Estimates for ideal, clean interfaces

* ZrSiO4(101) covered by Ga(010): ML-predicted r²SCAN+rVV10 (remark: this method failed a lab check: a work of adhesion's change between two substrates) separation work 1.15 J/m^2
* Lu(10-11)/CrB(111): ML-predicted r²SCAN+rVV10 ideal work of separation (W_sep) 3.84 J/m^2
* Zr5Si3(10-10)/Co2MnSi(110): ML-predicted r²SCAN+rVV10 ideal work of separation (W_sep) 3.91 J/m^2
* HoTl(111)/SrTiN2(001): ML-predicted r²SCAN+rVV10 (remark: this method failed a lab check: work of separation) ideal work of separation (W_sep) 1.22 J/m^2
* Ibam SiS2(100) on P-3m1 MgI2(0001): ML-predicted r²SCAN+rVV10 ideal work of separation (W_sep) 0.15 J/m^2
* Th(100)/HfPdSn(100): ML-predicted r²SCAN+rVV10 (remark: this method failed a lab check: work of separation) ideal work of separation (W_sep) 2.57 J/m^2
* Pm-3m RuAl(100) on P-1 CaGe2O5(010): ML-predicted r²SCAN+rVV10 (remark: this method failed a lab check: work of separation) ideal work of separation (W_sep) 1.79 J/m^2
* Sr2Ru3O10(10-1)/SmSF(001): ML-predicted r²SCAN+rVV10 (remark: this method failed a lab check: work of separation) ideal work of separation (W_sep) 1.08 J/m^2